| crystal | space group | system | method | remark | result |
|---|---|---|---|---|---|
| C26H16N2Ag2 | No. 2 | - | ML-r²SCAN+rVV10 | - | ΔEf 0.1 eV per atom |
| amorphous Zn58Mg30In7Ga5 oxide | - | - | ML-r²SCAN+rVV10 | a learned potential made the glass | volumetric mass density 4.9 g/cm³ |
| Ru3Ge | Pnma | - | ML-r²SCAN | - | rigidity modulus 109 GPa |
| C14H16NiO2P2Se4 | P-1 | - | ML-r²SCAN+rVV10 | - | effective mass of holes 9 mₑ |
| Al2GeO5 | No. 2 | point defect V_Al^{×}, Al-rich | ML-r²SCAN | - | energy of formation 13.5 eV |
| GaPO4·H2O | No. 15 | - | ML-HSE | - | electronic part of the relative permittivity (εel) 2.7 |
| LaSi2OsPd2Pt15 | I-4m2 | - | ML-r²SCAN, quasi-harmonic to first order | - | average linear CTE at 300 K (r2SCAN) 9 ×10⁻⁶ K⁻¹ |
| Tl3Cu3Ta2S8 | No. 5 | - | ML-r²SCAN and r²SCAN+rVV10 | - | static εr 14 |